# Surrogate-model predictions (not simulated directly)

ML-r²SCAN gives LiCoB [P4/nmm] a resistivity at 300 K of 15 μΩ cm. ML-r²SCAN gives melt-quenched amorphous Co76Ta12Ge6B6 (remark: a learned potential made the glass; the modulus is about 15% above a fully relaxed glass's) a Young's modulus of 160 GPa. ML-r2SCAN with HSE06 band edges gives an AuCu contact on InP(110) (remark: this method failed a lab check) an electron barrier of 0.5 eV. ML-HSE gives Mg2(SO4)S [P-1, #2] an estimated band gap of 4.4 eV. ML-r2SCAN with HSE06's shift predicts that melt-quenched amorphous Al59Sn21As16Ga4 (remark: a learned potential made the glass; this method failed a lab check) has an estimated Tauc gap of 1.3 eV. ML-r2SCAN+U gives Ac3Sr2CoO9 [P-3m1] an energy of formation of -2.8 eV per atom. ML-HSE gives interstitial H in La2W2O9 [P-1] (remark: further charges may be stable) a transition level above valence band (0/-1) of 4.2 eV. an ML model of a learned potential predicts that amorphous Si56Sc44 oxynitride with 37% N has a density of 3.2 g/cm³. ML-HSE gives Cs3TaSe4 [Pnma] an estimated band gap of 3.3 eV. ML-r2SCAN+rVV10 gives hexagonal AlN(10-10) on an anti-ThCr2Si2-type La2BiO2(101) substrate (remark: this method failed a lab check) a work of separation of 1.5 J/m². ML-HSE predicts that InBr3 (indium(III) bromide) [Pm-3m, #221] has an estimated band gap of 2.3 eV. ML-r²SCAN gives HoRh3O6 (111) [C2/m, #12] (from the bulk band edges) (remark: 4f levels left out) an ionization potential of 5.1 eV. ML-r2SCAN+rVV10 gives amorphous In29Si4Te43S24 (remark: a learned potential made the glass) a Young's modulus of 26 GPa. ML-GGA-PBEsol predicts that Ti2N (dititanium nitride) [P42/mnm, #136] has a resistivity at 300 K of 21 μΩ cm. ML-HSE gives BaSrYWO6 [P-1, #2] an estimated band gap of 1.0 eV. ML-HSE06+SOC predicts that the interface of Zn0.375Hg0.625S with Cd0.6875Zn0.3125S grown on Hg0.3125Cd0.6875Se(110) (remark: this method failed a lab check) has an electron barrier from the first layer into the second of 0.7 eV. ML-GGA-PBEsol predicts that La2CTe [P4/nmm] has an estimated band gap of 0.0 eV. ML-r²SCAN gives BaCa2CrTe5 [Immm] a bulk modulus of 36 GPa. ML-r2SCAN with HSE06 band edges gives Si on the As site in BAsO4 (boron arsenate) [P3121, #152] (remark: further charges may be stable) a transition level above valence band (0/-1) of 2.1 eV. ML-HSE predicts that Th3N4 [Fd-3m] has an electronic permittivity of 6.9. ML-r²SCAN predicts that HfSr on amorphous Al2O3 (remark: a learned potential made the glass) has a unrelaxed work of separation of 2.5 J/m². ML-r2SCAN+rVV10 gives single-layer SnS2 in contact with ZrSiS a unrelaxed work of separation of 0.2 J/m². ML-r²SCAN gives the (131) surface of Sc3S [Cmcm] a surface energy of 1.2 J/m². ML-r2SCAN+U gives Ca4SiPt7O24 [Amm2, #38] (remark: without LO-TO splitting) a top optical phonon of 767 cm⁻¹.